Estimates from a network trained on simulations for materials that may not exist (not calculations):

compound, theory, remark, result
amorphous Mg2Lu2O5 on GaN, ML-r2SCAN with hybrid band edges, a learned potential made the glass; this method failed a lab check, band offset CBM(Mg2Lu2O5) − CBM(GaN) 1.15 eV
amorphous Y0.9Nb0.1O1.6 on InAs, ML-r2SCAN with hybrid band edges, a learned potential made the glass; this method failed a lab check, band offset CBM(Y0.9Nb0.1O1.6) − CBM(InAs) 3.09 eV
amorphous Zr0.6Ca0.4O1.6 on InAs, ML-r2SCAN with hybrid band edges, a learned potential made the glass; this method failed a lab check, band offset CBM(Zr0.6Ca0.4O1.6) − CBM(InAs) 3.28 eV
a-Ga0.8Sc0.2O1.09N0.27/4H-SiC, ML-r2SCAN with hybrid band edges, a learned potential made the glass; this method failed a lab check, band offset CBM(Ga0.8Sc0.2O1.09N0.27) − CBM(4H-SiC) -0.78 eV
amorphous Zr0.6Lu0.4O1.8 on 4H-SiC, ML-r2SCAN with hybrid band edges, a learned potential made the glass; this method failed a lab check, band offset CBM(Zr0.6Lu0.4O1.8) − CBM(4H-SiC) 0.37 eV
a-Ti0.6B0.4O2/GaN, ML-r2SCAN with hybrid band edges, a learned potential made the glass; this method failed a lab check, band offset CBM(Ti0.6B0.4O2) − CBM(GaN) 1.16 eV
a-Al0.5Sr0.5O0.91N0.23/single-layer WS2, ML-r2SCAN with hybrid band edges, a learned potential made the glass; this method failed a lab check, band offset CBM(Al0.5Sr0.5O0.91N0.23) − CBM(WS2) 2.55 eV
a-Hf0.8In0.2O1.9/single-layer MoS2, ML-r2SCAN with hybrid band edges, a learned potential made the glass; this method failed a lab check, band offset CBM(Hf0.8In0.2O1.9) − CBM(MoS2) 1.59 eV
a-Tm0.7Ti0.3O1.2N0.3/GaN, ML-r2SCAN with hybrid band edges, a learned potential made the glass; this method failed a lab check; 4f levels left out, band offset CBM(Tm0.7Ti0.3O1.2N0.3) − CBM(GaN) 1.00 eV
amorphous Hf0.6Nb0.4O2.2 on Ge, ML-r2SCAN with hybrid band edges, a learned potential made the glass; this method failed a lab check, band offset CBM(Hf0.6Nb0.4O2.2) − CBM(Ge) 1.68 eV
a-Ba2Er2O5/single-layer MoSe2, ML-r2SCAN with hybrid band edges, a learned potential made the glass; this method failed a lab check; 4f levels left out, band offset CBM(Ba2Er2O5) − CBM(MoSe2) 2.93 eV
a-Y0.7Si0.3O1.41N0.16/single-layer MoS2, ML-r2SCAN with hybrid band edges, a learned potential made the glass; this method failed a lab check, band offset CBM(Y0.7Si0.3O1.41N0.16) − CBM(MoS2) 3.21 eV
amorphous Hf0.9Ca0.1O1.9 on GaN, ML-r2SCAN with hybrid band edges, a learned potential made the glass; this method failed a lab check, band offset CBM(Hf0.9Ca0.1O1.9) − CBM(GaN) 1.93 eV
amorphous Ta0.7Sr0.3O2.05 on GaN, ML-r2SCAN with hybrid band edges, a learned potential made the glass; this method failed a lab check, band offset CBM(Ta0.7Sr0.3O2.05) − CBM(GaN) 1.72 eV
a-Sc0.8Ta0.2O1.7/Si3Ge, ML-r2SCAN with hybrid band edges, a learned potential made the glass; this method failed a lab check, band offset CBM(Sc0.8Ta0.2O1.7) − CBM(Si3Ge) 1.60 eV
amorphous Ca0.7Sc0.3O1.15 on GaN, ML-r2SCAN with hybrid band edges, a learned potential made the glass; this method failed a lab check, band offset CBM(Ca0.7Sc0.3O1.15) − CBM(GaN) 1.36 eV
a-Sm0.8Ga0.2O1.5/Si, ML-r2SCAN with hybrid band edges, a learned potential made the glass; this method failed a lab check; 4f levels left out, band offset CBM(Sm0.8Ga0.2O1.5) − CBM(Si) 1.44 eV
a-Hf0.7B0.3O1.85/4H-SiC, ML-r2SCAN with hybrid band edges, a learned potential made the glass; this method failed a lab check, band offset CBM(Hf0.7B0.3O1.85) − CBM(4H-SiC) 1.25 eV
a-AlO1.71C0.19/single-layer WS2, ML-r2SCAN with hybrid band edges, a learned potential made the glass; this method failed a lab check, band offset CBM(Al1O1.71C0.19) − CBM(WS2) 1.88 eV
a-Si0.8Ga0.2O1.63N0.18/Si, ML-r2SCAN with hybrid band edges, a learned potential made the glass; this method failed a lab check, band offset CBM(Si0.8Ga0.2O1.63N0.18) − CBM(Si) 2.04 eV
a-LuNbO4/GaN, ML-r2SCAN with hybrid band edges, a learned potential made the glass; this method failed a lab check, band offset CBM(LuNbO4) − CBM(GaN) 1.07 eV
amorphous La0.8Al0.2O1.4 on Si, ML-r2SCAN with hybrid band edges, a learned potential made the glass; this method failed a lab check, band offset CBM(La0.8Al0.2O1.4) − CBM(Si) 1.94 eV
a-La0.6Ta0.4O1.9/GaN, ML-r2SCAN with hybrid band edges, a learned potential made the glass; this method failed a lab check, band offset CBM(La0.6Ta0.4O1.9) − CBM(GaN) 1.82 eV
a-Ta0.6Al0.4O2.1/SiGe, ML-r2SCAN with hybrid band edges, a learned potential made the glass; this method failed a lab check, band offset CBM(Ta0.6Al0.4O2.1) − CBM(SiGe) 1.31 eV